Ge/AlxGa1−xAs (x = 0.75) heterojunction (substrate: GaAs(001)) / ML-HSE06 with spin–orbit coupling (remark: this method failed a lab check) / valence band offset (Ge relative to Al0.75Ga0.25As): 1.07 eV
InLaSe2 in Cmm2, #35 / ML-DFT-LDA / rigidity modulus: 26.0 GPa
Bi2O2Se(101) (I4/mmm) with a BaCu4S3(010) (Cmcm) overlayer / ML-r2SCAN+rVV10 with HSE06 band edges / valence band offset (BaCu4S3 relative to Bi2O2Se): 0.96 eV
crystalline V3WN4 on amorphous ZrO2 / ML-r2SCAN meta-GGA (remark: a learned potential made the glass) / work of separation W_sep without relaxation: 2.13 J m-2